## triclinic HfZrO4 (001) [baddeleyite (001)]/orthorhombic BaTiO3 (100) interface
ML-r2SCAN+rVV10 with HSE06 band edges results
valence band offset ΔE_v (positive if lower in BaTiO3): -0.4 eV

## YNiBi (100)/SnO2 (110) interface, coincidence cell 2
ML-r2SCAN+rVV10 with HSE06 band edges results
valence band offset ΔE_v (positive if lower in SnO2): 3.6 eV